Estimates, from a fitted model

Each compound, then its ML-estimated band-gap energy [eV]
Rb1.9Na0.1HfCl4I2: 3.3
CdGe0.92Sn0.08As2: 0.58
Mg0.75Zn0.25Te (No. 216): 3.0
Cu0.25Ag0.25GeSn1.75S4: 1.7
CsCd4Br6Cl3: 4.1
SmB0.9C0.1S3: 2.6
Cu2.9Mn0.1N: 1.3
SrGeN2 (No. 166): 3.2
I0.25Ne0.75: 8.1
TeS3: 2.0
Bi2Te0.86S2.14: 0.37
Bi0.41Dy0.59VO4: 2.7
AgMg(WSe4)2: 1.1
Zn0.21Cd0.79Te: 1.6
Ce0.2Ho0.8O1.85 (Fm-3m): 3.0
Fe2Mg(BO3)2: 3.3
NaInSe0.16S1.84: 2.8
Ga6.65Al0.35Te10: 1.2
Pb0.96Sn0.04S: 0.42
CsAsS2: 2.6
Sn0.4Hf0.6Se2: 0.9
Ga0.94In0.06Se: 2.0
BaBi0.2Al0.8ClO2: 4.5
Na3Sc0.99Ba0.01V2O8: 3.4
Li2SrSnSe4: 2.2
Bi2Br3S6 (No. 193): 1.6
Ho3Mg0.5SiS6.9Se0.1: 2.7
NaLa2As2Cr3S13: 1.4
MgGeSb2: 0.9
Be0.96Si0.04I2 (No. 72): 4.6
Mn0.94Cd0.06Br2: 4.8
Sn0.95In0.04Ge0.002Ga0.038Te: 0.29